Estimates, from a fitted model

# ML-estimated direct gap [electron-volts]; ML-estimated band gap [electron volts]; ML-estimated thermal conductivity λ [W/(m K)]
Cs2AgBiCl0.94I5.06 = 2.1 2.0 0.293
OsSi4P4 = 1.9 1.8 10.5
Ir0.46S0.54O2 = 2.9 2.9 8.3
Li2Ta4O11 = 4.4 4.3 3.73
Li4SiO4 (lithium orthosilicate) = 7.6 7.7 4.27
Ge0.39Sn0.61S = 1.4 1.3 0.94
ZnB2Se4 = 2.9 3.1 6.3
Si0.1Ge0.9O2 = 5.6 5.1 8.0